Estimates, from a fitted model

At room temperature the ML-estimated phonon thermal conductivity of LiSi2Ru is approximately 5.2 W m⁻¹ K⁻¹.

At room temperature the ML-estimated phonon thermal conductivity of P2S3 is approximately 3.53 W m⁻¹ K⁻¹.

At room temperature the ML-estimated phonon thermal conductivity of the Mg-Ti-Ni compound MgTiNi (space group P-62m) is approximately 8.7 W m⁻¹ K⁻¹.